Surrogate-model predictions

formula & system & method & complex binding energy, Sr_Ga(-1) + v_Ga(-3) → Sr_Ga–v_Ga(-4) [eV] \\
\hline
wurtzite GaN & missing gallium atom beside strontium at a gallium site & surrogate HSE06 & -0.55 \\